At the ML-DFT (r2SCAN) level, HgNa2O4Si (I-42m) shows a me* of 0.41 m0.
At the ML-r2SCAN+rVV10 level, EuI3Tl (Cmcm) shows a me* of 0.52 m0.
At the ML-DFT (r2SCAN) level, Ca2MgGe2O7 (P4/nmm) shows a me* of 0.44 m0.
According to ML-DFT (r2SCAN), Rh2Sb2ScTa (R-3) has a me* of 1.04 m0.
At the ML-r2SCAN+rVV10 level, C14H17NO (P-1) shows a me* of 5.9 m0.
According to ML-r2SCAN+rVV10, Ca(BF4)2 (C2/m) has a me* of 0.74 m0.
According to ML-r2SCAN+rVV10, PdMnCl6 (P31m) has a me* of 2.67 m0.
At the ML-DFT (r2SCAN) level, Al2CuLiS4 (I-4) shows a me* of 0.45 m0.
At the ML-DFT (r2SCAN) level, Mg3O4Zn (C2/m) shows a me* of 0.35 m0.
According to ML-DFT (r2SCAN), Au3LaLu4S12 (Im-3) has a me* of 0.67 m0.
According to ML-DFT (r2SCAN), PbMgF6 (R-3) has a me* of 0.87 m0.
At the ML-DFT (r2SCAN) level, Cs2ZrH6 (P-62m) shows a me* of 1.67 m0.
According to ML-DFT (r2SCAN), Nd3AuS6 (P-1) has a me* of 0.91 m0.
According to ML-r2SCAN+rVV10, MnRbS3Y (Cmcm) has a me* of 2.71 m0.
According to ML-DFT (r2SCAN), Y2MgGeO6 (R3) has a me* of 0.53 m0.
According to ML-DFT (r2SCAN), K4Y3InSe2S14 (R-3m) has a me* of 0.53 m0.
At the ML-r2SCAN+rVV10 level, KNaAgBr3 (P21/m) shows a me* of 0.44 m0.
At the ML-DFT (r2SCAN) level, HoLiO7SW2 (Pnnm) shows a me* of 2.34 m0.
At the ML-r2SCAN+rVV10 level, BaRbS4Ta (P1) shows a me* of 1.41 m0.
According to ML-r2SCAN+rVV10, KMg2BiTe (Pnma) has a me* of 0.162 m0.
At the ML-r2SCAN+rVV10 level, RaIF (P4/nmm) shows a me* of 0.45 m0.
According to ML-DFT (r2SCAN), KLi6O6Sb (P-1) has a me* of 0.57 m0.
According to ML-r2SCAN+rVV10, Ac4MoH12C6NO4 (P-1) has a me* of 6.6 m0.
According to ML-r2SCAN+rVV10, AgCl6Na2Y (R3) has a me* of 1.03 m0.